Estimates for ideal, clean interfaces

Q: What does ML-r²SCAN+rVV10 give for a film of AlB2-type YSi₂ (101̄1) on B2 PrMg (110)?
A: The work of separation is 1.98 J/m².

Q: What does ML-r²SCAN+rVV10 give for a film of cubic Cu₃Au (100) on hexagonal GaN (112̄0) (remark: this method failed a lab check: work of separation)?
A: The work of separation is 2.08 J/m².

Task: estimate the ML-r²SCAN+rVV10 result for a film of fcc Pt (110) on tetragonal Ti₂N (110).
Answer: work of separation 6.75 J/m²

Q: What does ML-r²SCAN+rVV10 give for a film of tetragonal Y₂BiO₂ (001) on monoclinic CuAl (001)?
A: The work of separation is 2.65 J/m².